Estimated by a model fitted to DFT

MoSe₂(0001) (P6₃/mmc) grown on ZnTe(111)B (F4̄3m) by ML-r2SCAN+rVV10 -> W_sep 0.22 J m-2
Ag₂F(101̄0) (P3̄m1) grown on Ta₃B₂(111) (P4/mbm) by ML-r2SCAN+rVV10 -> W_sep 3.49 J m-2
Fm-3m YP(100) on C2/m TaAs2(10-1) by ML-r2SCAN+rVV10 -> W_sep 0.83 J m-2
HoAs(100) (Fm3̄m) grown on Ca₂AsI(101̄4) (R3̄m) by ML-r2SCAN+rVV10 (remark: this method failed a lab check: work of separation) -> W_sep 0.64 J m-2